Approximate values from a learned model for real and hypothetical materials

Q: What does ML-r2SCAN+D3 give for glassy As12Sb11Se77 (remark: a learned potential made the glass)?
A: The formation energy per atom is 0.00 eV atom⁻¹.

Q: What does ML-DFT-r2SCAN give for Sm4Ga18Co3Ge3 (samarium gallium cobalt germanide) (#162) (remark: 4f levels left out)?
A: The estimated Eg is 0.00 eV.